Values estimated by a neural network for possibly hypothetical materials (not simulated directly).

Within ML-r2SCAN+rVV10, Pm-3m TlBr(110) on Cmcm VB(111) (remark: this method failed a lab check) is found to have a work of separation W_sep of 0.99 J m-2. Within ML-r2SCAN+rVV10, Fm-3m Rh(111) on P42/mnm Ti2N(110) (remark: this method failed a lab check) is found to have a work of separation W_sep of 5.37 J m-2. NiSb2(101) (Pnnm)/CdS(10-10) (P63mc) was studied in ML-r2SCAN+rVV10 (remark: this method failed a lab check), where its work of separation W_sep equals 0.59 J m-2. Fm-3m Au(110) on P212121 Ag2GeO3(010) was studied in ML-r2SCAN+rVV10 (remark: this method failed a lab check), where its work of separation W_sep equals 1.56 J m-2. Within ML-r2SCAN+rVV10, CaAg(010) (Cmcm)/WS2(0001) (P63/mmc) (remark: this method failed a lab check) is found to have a work of separation W_sep of 0.81 J m-2. Al2O3(0001) (R-3c)/TlInTe2(110) (I4/mcm) was studied in ML-r2SCAN+rVV10 (remark: this method failed a lab check), where its work of separation W_sep equals 0.61 J m-2. BaNiF6(11-20) (R-3m)/ScAlN2(010) (Pmc21) [wurtzite (10-10)] was studied in ML-r2SCAN+rVV10 (remark: this method failed a lab check), where its work of separation W_sep equals 2.16 J m-2. Within ML-r2SCAN+rVV10, Im-3m Cs(100) on R-3m Bi(0001) (remark: this method failed a lab check) is found to have a work of separation W_sep of 0.59 J m-2. ThCu2P2(0001) (P-3m1)/ZnGeN2(010) (Pna21) was studied in ML-r2SCAN+rVV10 (remark: this method failed a lab check), where its work of separation W_sep equals 1.31 J m-2. Pbcn AlTaO4(010) on P21/c SrNb2O6(010), fit 2 was studied in ML-r2SCAN+rVV10 (remark: this method failed a lab check), where its work of separation W_sep equals 1.75 J m-2. BaF2(110) (Fm-3m)/Ga2Se3(010) (Cc) was studied in ML-r2SCAN+rVV10 (remark: this method failed a lab check), where its work of separation W_sep equals 0.63 J m-2. Within ML-r2SCAN+rVV10, CaMg2Bi2(0001) (P-3m1)/Sr2In2O5(100) (Ima2), lattice match 2 (remark: this method failed a lab check) is found to have a work of separation W_sep of 2.33 J m-2. Ba3In2O6(001) (I4/mmm)/HfSi(110) (Pnma) was studied in ML-r2SCAN+rVV10 (remark: this method failed a lab check), where its work of separation W_sep equals 1.77 J m-2. Within ML-r2SCAN+rVV10, BaZrO3(110) (Pm-3m)/XeF4(10-2) (P21/c) (remark: this method failed a lab check) is found to have a work of separation W_sep of 1.75 J m-2. Pm-3m PrMg(100) on Fd-3m C(100) was studied in ML-r2SCAN+rVV10 (remark: this method failed a lab check), where its work of separation W_sep equals 3.94 J m-2. YSi2(10-11) (P6/mmm)/InN(10-10) (P63mc) was studied in ML-r2SCAN+rVV10 (remark: this method failed a lab check), where its work of separation W_sep equals 2.03 J m-2. Within ML-r2SCAN+rVV10, Ho2O2Se(0001) (P-3m1)/KO(111) (Cmce) (remark: this method failed a lab check) is found to have a work of separation W_sep of 0.33 J m-2. Bi(0001) (R-3m)/K3OI(110) (Pm-3m) was studied in ML-r2SCAN+rVV10 (remark: this method failed a lab check), where its work of separation W_sep equals 0.29 J m-2. Na(110) (Im-3m)/NiSi2(110) (Fm-3m) was studied in ML-r2SCAN+rVV10 (remark: this method failed a lab check), where its work of separation W_sep equals 1.29 J m-2. Within ML-r2SCAN+rVV10, CuInO2(11-20) (R-3m)/CuAl2(110) (I4/mcm) (remark: this method failed a lab check) is found to have a work of separation W_sep of 2.19 J m-2. NdAlO3(01-12) (R-3c)/MgSe(100) (Fm-3m) was studied in ML-r2SCAN+rVV10 (remark: this method failed a lab check), where its work of separation W_sep equals 1.25 J m-2. Cu2CdSnTe4(001) (I-42m)/CoCr2O4(100) (Fd-3m) was studied in ML-r2SCAN+rVV10 (remark: this method failed a lab check), where its work of separation W_sep equals 1.03 J m-2. Within ML-r2SCAN+rVV10, Mo(100) (Im-3m)/CaZn2As2(10-11) (P-3m1) (remark: this method failed a lab check) is found to have a work of separation W_sep of 2.36 J m-2. Within ML-r2SCAN+rVV10, TaSb2(001) (C2/m)/Sc2O3(110) (Ia-3) (remark: this method failed a lab check) is found to have a work of separation W_sep of 1.59 J m-2. Ca2Si(001) (Pnma)/Cu3TaTe4(110) (P-43m) was studied in ML-r2SCAN+rVV10 (remark: this method failed a lab check), where its work of separation W_sep equals 1.27 J m-2. Within ML-r2SCAN+rVV10, I-42m Cu2CdGeSe4(001) on Fd-3m Si(100) (remark: this method failed a lab check) is found to have a work of separation W_sep of 1.19 J m-2. Within ML-r2SCAN+rVV10, R-3m B6P(10-11) on R3m BaTiO3(11-20), fit 2 (remark: this method failed a lab check) is found to have a work of separation W_sep of 1.98 J m-2. Within ML-r2SCAN+rVV10, ThTe(110) (Pm-3m)/Hf2Te(100) (C2/m), lattice match 3 (remark: this method failed a lab check) is found to have a work of separation W_sep of 1.45 J m-2. P4/mmm TiAlN2(001) [rock salt (100)] on Fm-3m Li3Sb(100) was studied in ML-r2SCAN+rVV10 (remark: this method failed a lab check), where its work of separation W_sep equals 1.19 J m-2. P42/mnm IrO2(110) on I41/amd YSi2(001) was studied in ML-r2SCAN+rVV10 (remark: this method failed a lab check), where its work of separation W_sep equals 3.78 J m-2. Within ML-r2SCAN+rVV10, I4/mcm KN3(001) on Pnma SnSe(100), fit 2 (remark: this method failed a lab check) is found to have a work of separation W_sep of 0.24 J m-2. Within ML-r2SCAN+rVV10, I-4 Ti3Ge(110) on P4/mmm SrNb4O6(001) (remark: this method failed a lab check) is found to have a work of separation W_sep of 2.43 J m-2.